Please note that all values here are machine-learned estimates of the indicated method's results, not actual calculations or measurements. Some random noise has been added.

For an interstitial F atom and the Ba-on-Al substitution on neighbouring sites in α-Al2O3, the neutral-pair binding energy (positive when the pair is more stable than its separate neutral parts) at the surrogate HSE06 level of theory is 0.3 eV.
Surrogate r2SCAN predicts the best-site segregation energy (interface minus semiconductor interior) for Mg substituting for Si located at the Si(111)/Ir (fcc) boundary (remark: an idealized interface) to be -2.88 eV.
For reference, the surrogate HSE06 pair binding energy (neutral charge states, negative if unbound) for the Br-on-Se substitution immediately neighbouring F substituting for Se in bulk 2H-WSe2 is 0.80 eV.
If surrogate r2SCAN is used for the TiSi/SiGe(110) heterointerface hosting Sn on a host lattice site (remark: an idealized interface), the resulting segregation energy (negative when the best interface site is more stable than a site inside the semiconductor) is -0.6 eV.
In this work, the interfacial segregation energy (energy at the preferred interface site, taking the semiconductor interior as zero) for one Se atom in place of a host Si atom in the interfacial region of Ti5Ge3/SiGe(110) (remark: an idealized interface) at the surrogate r2SCAN level is -2.90 eV.
The value we adopt for the surrogate HSE06 capture energy (drop in energy on adding one neutral interstitial to the neutral cluster) of the Zn3V cluster in Ge (Fd-3m) after capturing the Zr interstitial is about 2.1 eV.
Surrogate HSE06 predicts the neutral-pair binding energy (positive when the pair is more stable than its separate neutral parts) for the Ta_Zr substitutional defect as a nearest neighbour of interstitial Fe in ZrSiO4 (I41/amd) to be 0.70 eV.
Surrogate HSE06 predicts the complex binding energy (sum of the two neutral formation energies minus that of the neutral pair) for SiGe, ordered as zinc blende (the real alloy is random) with one Au atom in an interstitial position sitting right next to a single Mn interstitial to be 0.82 eV.
Property: pairwise binding energy; system: substitutional Ru on the Si site as a nearest neighbour of S at an interstitial site in HfSiO4 (remark: all defects neutral); surrogate HSE06 value: about 2.60 eV.
Next is Li at an interstitial site added to the BV cluster in silicon (remark: all defects neutral), where surrogate HSE06 puts the interstitial trapping energy at 2.3 eV.
For Sb substituting for Se paired with O at an interstitial site at nearest-neighbour distance in zinc-blende ZnSe, the surrogate HSE06 neutral-pair binding energy (positive when the pair is more stable than its separate neutral parts) is 1.0 eV.
The value we adopt for the surrogate HSE06 attachment energy (one extra neutral interstitial joining a neutral cluster, positive if bound) of a single Fe interstitial held at the InV cluster in Ge (Fd-3m) is 2.5 eV.
For the amorphous Hf2La2O7/Si(001) heterointerface hosting an extra Cu atom between lattice sites (remark: an idealized interface; a learned potential made the glass), the segregation energy (dopant energy at the best interface site minus that inside the semiconductor) at the surrogate r2SCAN level of theory is 0.2 eV.
Going by surrogate HSE06, the binding energy (neutral pair relative to its separate neutral parts, positive if bound) for interstitial Ag as a nearest neighbour of an extra Sc atom between lattice sites in zinc-blende GaSb should be about 0.5 eV.
